# Learned estimates of DFT results for real and hypothetical materials

- CuZn12 (Im-3, #204), (100)-oriented surface: ML-r2SCAN WF 4.32 eV
- GaPSr (Fmmm, #69), (131)-oriented surface: ML-r2SCAN+rVV10 WF 3.35 eV
- Sb5U3V (P6_3/mcm, #193), (10-10)-oriented surface: ML-r2SCAN WF 4.02 eV
- Al2Bi2KTe2Y3 (R-3m, #166), (0001)-oriented surface: ML-r2SCAN+rVV10 WF 1.43 eV